Machine-learning estimates, not calculations

Calculations on P at a site normally held by Hf next to Mg occupying one Hf site in monoclinic HfO2 with ML-predicted HSE06 yield a E_B (neutral) of 3.58 eV.

With ML-r2SCAN, we obtain for Mg_Si–V_Si pair in the -1 charge state in 4H-SiC an energy barrier for diffusion (excluding formation) of 4.2 eV.

With surrogate HSE06, we obtain for the first-neighbour pair formed by the Cl interstitial and one N atom in place of a host O atom in α-Al2O3 a charge-conserving binding energy for N_O(+3) + Cl_i(+1) → N_O–Cl_i(+4) of 0.45 eV.

Calculations on Ti migration by the vacancy mechanism in ZrO2 [P42/nmc] (tetragonal, on Zr's site, paired with a vacancy of Zr, charge -4) with ML-HSE06 yield a kinetic barrier to long-range diffusion of 2.93 eV.